Values estimated by a neural network for materials that may not exist

[ML-r²SCAN+U] Sc₂FeMnO₆ [Ibca, No. 73]: conduction-band effective mass = 5.9 m_e